A fitted model's guesses for possibly hypothetical materials (not simulated directly)

At the ML-r²SCAN level, the (001) tetragonal Au5LaSc4 surface [P4/mmm] shows a CO adsorption energy (r2SCAN) of -1.9 eV.